formula  method  remark  elastic modulus [GPa]
amorphous Se₀.₇Sb₀.₂₅As₀.₀₅  ML-r2SCAN+rVV10  a learned potential made the glass  17.9
amorphous Au84Ti16 oxide  ML-r2SCAN+rVV10  a learned potential made the glass  58
amorphous Si₀.₅₆In₀.₃₆Sn₀.₀₈O₁.₈₂  ML-r2SCAN+rVV10  a learned potential made the glass  80
amorphous Hf66Ni21Nb13 oxide  ML-r2SCAN+rVV10  a learned potential made the glass  135